## BaCuZn (P6_3/mmc)
ML-r2SCAN results
transverse wave speed cT: 1.198 km/s

## Si0.71875Ge0.28125/Zn0.0625Cd0.3125Mg0.625Se on Si0.25Ge0.75(001)
ML-HSE06 with spin–orbit coupling results
estimated band gap Eg of Si0.71875Ge0.28125: 0.83 eV

## Mg2CuTiO6 (R3), at 300 K
ML-r2SCAN results
κph ∥ c: 8.0 W/m·K

## LaNiSiN (P4/nmm)
ML-r2SCAN results
ρ_calc: 6.47 g/cc

## Y2Pd2Co3 (C2/m)
ML-r2SCAN results
⟨ε2^inter⟩ (800–2500 nm): 40.5

## SrYAsO (P6_3mc)
ML-r2SCAN results
maximum k_t²: 2.19 %

## Ag2NpCl6 (P4_2/mnm)
ML-HSE06 results
estimated smallest direct gap: 2.74 eV

## Mg3Ag2Pa3 (Cmcm)
ML-r2SCAN results
σ_abs/V for a small spherical nanoparticle in water at λ = 400–700 nm: 15.8 μm²/μm³

## ZrSc6Zn2Ir3Pt6 (Pmm2)
ML-r2SCAN results
A^U: 0.60

## SrMg2P2 (P-3m1), at 300 K
ML-r2SCAN+rVV10 results
lattice heat diffusivity: 5.1 mm²/s

## Y6Li2Ag (P1)
ML-r2SCAN results
imaginary part of the interband dielectric function at 0.75 eV: 41.4

## Er(SeO3)F (P21/c)
ML-r2SCAN results
reflectance R (hν < Eg): 0.089